Neural-network predictions for materials that may not exist (not calculations)

triclinic C9H10Br3NO (space group P-1, No. 2), (001) face, from the bulk band edges; ML-r²SCAN+U; ionization energy 5.67 eV
arsenopyrite (iron arsenic sulfide), H interstitial (H_i); ML-r²SCAN with HSE06 band edges (remark: further charges may be stable); transition level ε(+/0) measured from the VBM 0.97 eV
rhombohedral bismuth selenide (space group R-3m, No. 166), V_Se migration, ion charge: -2, path: the easiest; ML-r²SCAN+rVV10 on a learned potential's paths; activation energy for migration 1.13 eV
Nb(110) coating on ZnWO4(010); ML-r²SCAN+rVV10 with HSE06 band edges; Ec − EF at the interface 0.42 eV
amorphous In59Sn29Zn12 oxide; ML-r²SCAN (remark: a learned potential made the glass); zero-frequency dielectric constant 15.7
tetragonal CrPrSiH (space group P4/nmm, No. 129); ML-r²SCAN; K0 81 GPa
β-Al0.75In0.25GaO3/β-Al0.5Ga1.5O3 heterojunction, strained to β-Al0.25In0.25Ga1.5O3 (−201); an ML model of a dielectric-dependent hybrid with spin–orbit coupling (remark: this method failed a lab check); conduction band offset of the second layer with respect to the first layer -0.22 eV
SbNi on top of a-Al2O3; ML-r²SCAN (remark: a learned potential made the glass; this method failed a lab check); EWF 4.76 eV
Ir(001) on LaPO4(001) (monazite structure); ML-r²SCAN+rVV10 with HSE06 band edges; Ec − EF at the interface 3.94 eV
CaW on top of a-Al2O3; ML-r²SCAN (remark: a learned potential made the glass); unrelaxed interfacial separation energy per unit area 2.50 J/m^2
amorphous hafnium zirconium aluminum lutetium oxide (Zr/(Hf+Zr+Al+Lu) = 0.18, Al/(Hf+Zr+Al+Lu) = 0.07, Lu/(Hf+Zr+Al+Lu) = 0.06); ML-r²SCAN (remark: a learned potential made the glass); zero-frequency dielectric constant 19.1
monoclinic magnesium hydroxyfluoride (space group P21/c, No. 14), (101) face, from the bulk band edges; ML-HSE06; ionization energy 8.09 eV